# ML estimates for materials that may not exist (not first-principles results)

Formula  Space group  System  Functional  Surface energy [J/m²]
CsAsF6  R-3  (10-10) surface  ML-DFT-r2SCAN  0.12